Estimated by a model fitted to DFT

When the nearest-neighbour configuration of a single Ta atom replacing Hf and substitutional Re on the Hf site in m-HfO2 is calculated with surrogate HSE06, the binding energy for E_F pinned at the conduction band's bottom is -0.05 eV.